Surrogate-model predictions

[estimated hybrid DFT (HSE06)] α-quartz silicon dioxide [P3221, No. 154], Nb–Al defect pair (Nb(Si)–Al(Si)) (remark: shallow levels aren't counted): trap level E_t − E_v (0/−) = 5.65 eV
[estimated hybrid DFT (HSE06)] monoclinic zirconium oxide, N–Ga defect pair (N(i)–Ga(Zr)) (remark: shallow levels aren't counted): trap level E_t − E_v (+/0) = 2.39 eV
[ML-estimated hybrid DFT (HSE06)] monoclinic HfO2 [P21/c], Sn on Hf's site next to interstitial N (remark: shallow levels aren't counted): trap level E_t − E_v (−/3−) = 3.67 eV